Estimates for ideal, clean interfaces

ML-estimated r²SCAN+rVV10 run on P6̄m2 tantalum nitride (101̄1) on Im3̄m lithium(110) finished: work of separation = 2 J/m^2
ML-estimated r²SCAN+rVV10 run on lead(001) in contact with anti-CdI2-structured tantalum hemicarbide (0001) (remark: this method has passed no lab check, and failed one on pairs that react) finished: work of separation = 2.6 J/m^2
ML-estimated r²SCAN+rVV10 run on nickel(111) in contact with B-terminated aluminium diboride-structured scandium diboride (0001) (remark: this method has passed no lab check, and failed one on pairs that react) finished: work of separation = 5.4 J/m^2
ML-estimated r²SCAN+rVV10 run on Zn(0001) on CaMoO4(112) (scheelite structure) (remark: this method failed a lab check: a work of adhesion's change between two substrates) finished: work of separation = 0.4 J/m^2